Co4MnTa in #216 by ML-r2SCAN → average linear thermal expansivity at T = 300 K 9.4 ppm/K
amorphous SiO2–HfO2 dielectric stack incorporating a layer of Dy–Gd–O with cation fractions of 50% Dy and 50% Gd by ML-r2SCAN (remark: a learned potential made the glass; this method failed a lab check; the HfO2 is largely crystalline) → change in threshold voltage -0.416 V
Ra3GeO5 in P4/ncc by ML-r2SCAN → conduction-band effective mass 0.36 m_e
TaZrBiO6 in #163, Bi vacancy hopping, ion charge: 1, path: the easiest by ML-HSE06 on a learned potential's paths → migration barrier 2.46 eV
SnIn4Se7 in #31 by ML-r²SCAN+rVV10 → conduction-band effective mass 0.44 m_e
1L-PtTe2 on a TaSe2 electrode by ML-r²SCAN+rVV10 with HSE06 band edges (remark: this method failed a lab check) → n-type SBH 0.98 eV
Al4MgSiAs6 in #122, Si vacancy (V_Si), under the most favorable growth conditions for the defect by ML-r²SCAN+rVV10 with HSE06 band edges (remark: further charges may be stable) → formation energy (E_F = E_g/2) 2.67 eV
Ra4CaHf5O15 in R-3m by ML-HSE06 → estimated bandgap 5.26 eV
Dy(10-11)/Rb2PtS2(001) Schottky contact by ML-r²SCAN+rVV10 with HSE06 band edges (remark: this method failed a lab check; 4f levels left out) → n-type SBH 0.87 eV
amorphous Mg0.8Hf0.2O1.2/3C-SiC insulator-semiconductor interface by ML-r²SCAN with hybrid band edges (remark: a learned potential made the glass; this method failed a lab check) → conduction band offset of the insulator with respect to the semiconductor 2.72 eV
MoCo8CrZn6 in #166 by ML-r2SCAN → estimated bandgap 0.00 eV
a-Si–C–H (20 at.% Si, 27 at.% C and 53 at.% H, mass density 2.100 g cm⁻³) by ML-r²SCAN+rVV10 (remark: a learned potential made the glass) → energy of formation ΔE_f -0.05 eV/atom